Mo1 Se2 (R3m), Nb_Mo defect
functional: ML-r2SCAN+rVV10 with HSE06 band edges
remark: further charges may be stable
transition level above valence band (+1/0): 0.01 eV

Rh1 Ru1 V6 (Pm-3), (321) slab
functional: ML-DFT-r2SCAN
work function: 4.00 eV

glassy tantalum yttrium oxide (Y/(Ta+Y) = 0.19)
functional: ML-r2SCAN+rVV10
remark: a learned potential made the glass
Young's modulus: 94 GPa

Au1 Ge2 La5 (I4/mcm)
functional: ML-DFT-r2SCAN
estimated band gap: 0.00 eV

Ca1 Ni1 O3 (P2₁/c)
functional: ML-r2SCAN+U
mean linear thermal expansion at 300 K: 9.0 ppm/K

Hg1 P4 Zn1 Zr2 (I-4)
functional: ML-DFT-HSE06
electronic permittivity: 11.8

glassy Si–Sb–Te–S (19 at.% Si, 15 at.% Sb, 18 at.% Te and 48 at.% S)
functional: an ML model of a learned potential
density: 3.22 g/cm³

ScZr5Pd6 (C2/m)
functional: ML-DFT-r2SCAN
formation energy: -0.66 eV per atom